1. Sc2Mo2O5(MoO3)2(101) surface (P2_1/c), from the bulk band edges: ML-HSE06 EA 4.24 eV
2. NiW2O6(100) surface (C2/c), from the bulk band edges: ML-HSE06 EA 4.29 eV
3. Sb2NiMnO6(001) surface (P2_1/c), from the bulk band edges: ML-HSE06 EA 3.19 eV
4. InPO4(112) surface (Cmcm), from the bulk band edges: ML-r2SCAN+U EA 5.10 eV